# Surrogate-model predictions

Zn3Hf on amorphous ZrO2
functional: ML-r2SCAN
remark: a learned potential made the glass; this method failed a lab check
effective metal work function: 3.8 eV

Al₂O₃ covered by CaTi
functional: ML-r2SCAN
remark: a learned potential made the glass; this method failed a lab check
effective metal work function: 3.3 eV

ZrO₂ covered by Ir₃Tc, interfacial oxygen 4.5 nm⁻²
functional: ML-r2SCAN
remark: a learned potential made the glass; this method failed a lab check
effective metal work function: 5.1 eV

ZrO₂ covered by LuTi, interfacial oxygen 7 nm⁻²
functional: ML-r2SCAN
remark: a learned potential made the glass; this method failed a lab check
effective metal work function: 3.5 eV

Sc3Ti on amorphous ZrO2
functional: ML-r2SCAN
remark: a learned potential made the glass; this method failed a lab check
effective metal work function: 3.6 eV

HfO₂ covered by crystalline W₃Lu
functional: ML-r2SCAN
remark: a learned potential made the glass; this method failed a lab check
effective metal work function: 3.7 eV

ReMo on amorphous HfO2
functional: ML-r2SCAN
remark: a learned potential made the glass; this method failed a lab check
effective metal work function: 3.9 eV

HfO₂ covered by W₃Ta
functional: ML-r2SCAN
remark: a learned potential made the glass; this method failed a lab check
effective metal work function: 3.8 eV

HfO₂ covered by crystalline Zr₃HfN₄, interfacial oxygen 2 nm⁻²
functional: ML-r2SCAN
remark: a learned potential made the glass; this method failed a lab check
effective metal work function: 3.8 eV

HfO₂ covered by crystalline Ti₃Mo
functional: ML-r2SCAN
remark: a learned potential made the glass; this method failed a lab check
effective metal work function: 3.6 eV

SiO₂ covered by Ta₃In
functional: ML-r2SCAN
remark: a learned potential made the glass; this method failed a lab check
effective metal work function: 4.1 eV

ZrO₂ covered by crystalline PtHf
functional: ML-r2SCAN
remark: a learned potential made the glass; this method failed a lab check
effective metal work function: 3.7 eV